Machine-learning estimates, not calculations

4H-carborundum (space group P6₃mc), nearest-neighbor Au_Si–Mg_Si pair by ML-estimated HSE06 -> pairing energy (positive = bound) for Au_Si⁰ + Mg_Si⁺ -> (Au_Si–Mg_Si)⁺ 0.44 eV
wurtzite gallium mononitride, nearest-neighbor Fe_Ga–Hf_Ga pair by estimated HSE06 -> pairing energy (positive = bound) for Fe_Ga⁻ + Hf_Ga⁺ -> (Fe_Ga–Hf_Ga)⁰ 0.7 eV
m-hafnium(IV) oxide, nearest-neighbor Mn_Hf–Nb_Hf pair by surrogate HSE06 -> pairing energy (positive = bound) for EF at midgap 0.71 eV
zinc-blende indium monophosphide (space group F4̄3m), nearest-neighbor C_P–W_In pair by ML-estimated HSE06 -> pairing energy (positive = bound) for EF at the CBM 0.47 eV
tungstenite (tungsten(IV) sulfide) (space group P6₃/mmc), nearest-neighbor Be_W–Ta_W pair by surrogate HSE06 -> pairing energy (positive = bound) for Be_W⁰ + Ta_W⁻ + h⁺ -> (Be_W–Ta_W)⁰ 0.5 eV
beta-trisilicon tetranitride (space group P6₃/m), nearest-neighbor C_N–S_N pair by surrogate HSE06 -> pairing energy (positive = bound) for C_N⁺ + S_N⁺ -> (C_N–S_N)²⁺ -0.28 eV
monoclinic gallium sesquioxide, nearest-neighbor In_Ga–Li_Ga pair by ML-HSE06 -> pairing energy (positive = bound) for In_Ga⁰ + Li_Ga⁰ -> (In_Ga–Li_Ga)⁰ 0.08 eV
α-aluminum(III) oxide, nearest-neighbor Sr_Al–Hᵢ pair by surrogate HSE06 -> pairing energy (positive = bound) for EF at the CBM -0.14 eV
zinc-blende SiGe, nearest-neighbor Li_Ge–Sb_Si pair, an ordered alloy by ML-estimated HSE06 -> pairing energy (positive = bound) for neutral defects 2.12 eV
alpha-quartz SiO2 (space group P3221), Re on Si's site next to Zr on Si's site by ML-HSE06 -> pairing energy (positive = bound) for Re_Si³⁺ + Zr_Si⁰ -> (Re_Si–Zr_Si)³⁺ 0.12 eV
c-elemental silicon, nearest-neighbor Crᵢ–Cuᵢ pair by ML-HSE06 -> pairing energy (positive = bound) for Crᵢ⁺ + Cuᵢ⁰ -> (Crᵢ–Cuᵢ)⁺ 0.58 eV
hafnium zirconate (space group Pc), nearest-neighbor Sc_Hf–Naᵢ pair, an ordered alloy by ML-estimated HSE06 -> pairing energy (positive = bound) for Sc_Hf⁻ + Naᵢ⁺ -> (Sc_Hf–Naᵢ)⁰ 0.43 eV